Surrogate-model predictions

Cu3Al(100)/Tm(10-10)
functional: ML-r2SCAN+rVV10
work of separation: 2.92 J/m²